Estimates, from a fitted model

For each compound: ML-estimated highest phonon frequency [cm-1]; ML-estimated Debye temperature Θ_D [kelvin]; ML-estimated volume per atom [Å³/atom]
La2MnCoS6, 368 288 20.3
Gd$_{1.5}$Y$_{0.5}$O$_{3}$, 605 390 15.50
Zn$_{0.95}$Cu$_{0.05}$O, 576 415 11.88
Rb2NaBe3Cl3I6, 560 136 33.5
LaO$_{10}$Pb$_{2}$S$_{4}$Ta, 979 276 15.42
V$_{2}$CuP$_{3}$O$_{12}$, 1229 521 11.59
Pb$_{0.89}$Na$_{0.11}$Se, 104 164 28.4
MnAsSe$_{3}$, 292 195 23.8
Ba2CaRuSe6, 266 185 26.9
Mg2As2Se7, 333 208 25.1
Rb$_{3}$NiO$_{4}$, 753 207 20.2
NaCrP2S6, 626 240 21.8
Ba$_{1.94}$Sr$_{0.06}$Y$_{0.97}$Te$_{0.89}$O$_{6}$, 773 469 14.82
Ca$_{1.98}$Fe$_{1.02}$O$_{4}$, 622 505 12.04
Ag2PtF6 (Fm-3m), 577 159 14.02
SrCrAs$_{2}$S$_{7}$, 466 241 23.1
Zn$_{9}$In$_{2}$AlSb$_{3}$P$_{6}$, 363 292 21.6
Sr$_{5}$Fe$_{3}$F$_{19}$ (No. 2), 592 353 13.89
Ba$_{3}$InNi$_{6}$B$_{3}$As$_{10}$, 602 284 18.89
N$_{0.89}$B$_{1.9}$Mn$_{0.1}$, 1490 1033 8.16
CaCo6, 310 387 13.53
GaAs$_{0.44}$P$_{0.56}$, 368 389 21.3
AgYZrS$_{4}$, 361 252 22.9
ScAl(GaO3)2, 782 634 10.45
AlCoO$_{3}$, 743 740 8.56
CuSe$_{2}$Rh, 261 213 18.40
Cs$_{3}$PPb$_{2}$OF$_{10}$, 833 170 19.48
Rb$_{2}$AgBiCl$_{6}$, 276 164 30.5
B4InAl3O12, 1355 746 8.82
Al1.98Fe0.02NiO4, 771 703 9.45
GaAs0.91P0.09, 337 350 22.4
Na$_{3}$CoCl$_{6}$, 303 229 23.1